- VRu2Hf in P4/mmm: ML-r²SCAN least unscreened plasma energy over polarisations 3.14 eV
- MgSe in R3m: ML-r²SCAN and r²SCAN+rVV10 reflectance below the gap 0.121